amorphous Sn0.9Sc0.1O1.95 on Ge by ML-r2SCAN with hybrid band edges (remark: a learned potential made the glass; this method failed a lab check) → conduction-edge offset (Sn0.9Sc0.1O1.95 relative to Ge) -0.50 eV
Al3Au4Ca2Sb (P-4m2, #115) by ML-r2SCAN meta-GGA → shear modulus μ 22.9 GPa
amorphous B72Ta24In4 oxide by ML-r2SCAN+rVV10 (remark: a learned potential made the glass) → elastic modulus 50.9 GPa
c-BN (110)–HfSi interface by ML-r2SCAN with HSE06 band edges (remark: this method failed a lab check) → n-type Schottky barrier 3.21 eV
Pd4AgAu5 (P4/mmm), (113) surface by ML-r2SCAN meta-GGA → surface energy σ 1.26 J/m²
rhombohedral RbNdS2 (10-14)/hexagonal GaN (11-20) junction by ML-r2SCAN+rVV10 (remark: this method failed a lab check) → ideal work of separation 0.95 J/m²
I-42m Zr3GeO8(001) on I-42d CdSnP2(100) by ML-r2SCAN+rVV10 with HSE06 band edges → valence-band edge of Zr3GeO8 above that of CdSnP2 -3.37 eV
PtSb3 (Im-3, #204) by ML-r2SCAN meta-GGA → shear modulus μ 39.4 GPa
C13H16AgBrN2 (P-1) by ML-HSE06 hybrid DFT → estimated bandgap energy 3.92 eV
La2In7Ga7P2Rh2 (I41md) by ML-r2SCAN+rVV10 → estimated bandgap energy 0.00 eV
Br2O5Ra3Sc2 (P4322, #95) by ML-r2SCAN meta-GGA → electron effective mass m* 0.55 m₀
PtZnZr (Cmcm, #63) by ML-r2SCAN meta-GGA → formation energy from the elements -0.90 eV atom⁻¹
TaRuSb (F-43m), As on Sb's site by ML-r2SCAN with HSE06 band edges (remark: further charges may be stable) → (+/0) donor level above the valence band 0.02 eV
Co3Ge (Pm-3m) by ML-r2SCAN, quasi-harmonic to first order → r2SCAN-calculated average linear thermal expansivity at T = 300 K 14.1 ppm/K
non-crystalline Si–Mg–La–O (28.5 at.% Si, 4.6 at.% Mg, 2.1 at.% La and 64.8 at.% O) by ML-HSE06 hybrid DFT (remark: a learned potential made the glass) → estimated band gap E_g including band-tail states 5.70 eV
BGaTa4 (P4/mcc, #124) by ML-r2SCAN meta-GGA → bulk modulus B_0 228 GPa
CCaCu(112) surface (P42/mmc, #131) by ML-r2SCAN+rVV10 → surface energy σ 1.20 J/m²
NbC (100) contact to PtTe2 monolayer by ML-r2SCAN+rVV10 with HSE06 band edges (remark: this method failed a lab check) → n-type Schottky barrier 0.50 eV
Pt4Te4Ti3 (I-42m, #121) by ML-r2SCAN meta-GGA → ε_∞ 17.8
Ag (110) contact to MoSi2N4 monolayer by ML-r2SCAN+rVV10 → energy per unit area to separate the interface into unrelaxed slabs 0.43 J/m²
a-CuNiTaZr (atomic ratio Cu:Ni:Ta:Zr = 67:15:14:4) by ML-r2SCAN meta-GGA (remark: a learned potential made the glass; the modulus is about 15% above a fully relaxed glass's) → elastic modulus 108 GPa
Gd2MnSn2 (C2/m, #12) by ML-r2SCAN meta-GGA → shear modulus μ 42.0 GPa
amorphous Zr51La32P9Si8 oxide by ML-r2SCAN with HSE06's shift (remark: a learned potential made the glass; this method failed a lab check) → estimated optical band gap E_g from the Tauc plot 5.36 eV
Au (001) on top of LaScO3 (001) by ML-r2SCAN+rVV10 (remark: this method failed a lab check) → ideal work of separation 1.00 J/m²